# A fitted model's guesses for materials that may not exist (not simulated directly)

Formula; Symmetry; System; Functional; Remark; Result
P63/mmc Sr (10-10)/F-43m ZnS (110) stack; -; -; ML-r2SCAN+rVV10; this method failed a lab check; work of interfacial separation 1.5 J/m2
orthorhombic Y2PdGeSi2; Fmmm; -; ML-r2SCAN; -; bulk elastic modulus 106 GPa
amorphous Te0.64Bi0.23Si0.13; -; -; an ML model of a learned potential; -; specific mass 5.3 g/cm3
Pm-3m CoAl(110) on Pm-3m RbAu(110); -; -; ML-r2SCAN+rVV10 with HSE06 band edges; this method failed a lab check; n-type barrier height -0.2 eV
tetragonal SbSF; P4/nmm; Sb self-interstitial; ML-HSE06; further charges may be stable; donor level (0/+) above Ev 1.2 eV
Cu2WO4; I-42m; interstitial W; ML-HSE06; further charges may be stable; acceptor level (-/0) above Ev 1.9 eV
amorphous SiO2/HfO2 with a mixed-oxide dipole layer (50% Ho, 50% Sr); -; -; ML-r2SCAN; "a learned potential made the glass; this method failed a lab check; the HfO2 is largely crystalline"; threshold-voltage change (ΔVTH) -0.81 V
amorphous W73Te27; -; -; ML-r2SCAN; "a learned potential made the glass; the modulus is about 15% above a fully relaxed glass's"; Young modulus 98 GPa
TaPt3/AlN (10-10) stack; -; -; ML-r2SCAN with HSE06 band edges; this method failed a lab check; n-type barrier height 2.9 eV
Cu2ZnGeTe3Se; Cm; interstitial H; an ML model of the study of a defect (r2SCAN+rVV10, against HSE06's band edges); further charges may be stable; ΔHf of the defect at EF = E_VBM + Eg/2 in its most favorable growth limit 1.7 eV
triclinic HgIn15O24; P1; -; ML-r2SCAN; -; effective mass of a hole (m*h) 8 m₀
amorphous hafnium tin oxynitride (Hf0.8Sn0.2O0.8N0.8); -; -; ML-r2SCAN with HSE06's shift; "a learned potential made the glass; this method failed a lab check"; estimated optical gap E_opt from Tauc extrapolation 2.9 eV
NiAu2S4; Fd-3m; S migration by the interstitial mechanism, path: the easiest; ML-r2SCAN on a learned potential's paths; -; activation barrier for hopping 0.5 eV
tetragonal CaZrV2O8; I-4m2; substitutional Ta impurity at the Zr site; ML-r2SCAN with HSE06 band edges; further charges may be stable; donor level (0/+) above Ev 3.3 eV
amorphous Ge17Se41Te42; -; -; ML-r2SCAN+rVV10; a learned potential made the glass; Young modulus 16 GPa
monoclinic Na6Zr10U3Te21; C2/m; -; ML-r2SCAN+rVV10; -; shear modulus of elasticity 27 GPa